# Properties predicted by machine learning for real and hypothetical materials (not first-principles results)

Task: estimate the ML-r2SCAN result for Y2Ag3ScS6 (space group Pbca).
Answer: static relative permittivity 18.8